Values estimated by a neural network for possibly hypothetical materials (not calculations)

Task: estimate the ML-r²SCAN with HSE06 band edges result for nickel at the indium position in InGa7O12 [P-1] (growth conditions giving the lowest defect formation energy) (remark: further charges may be stable).
Answer: formation energy ΔEf with the Fermi level at the center of the bandgap 0.98 eV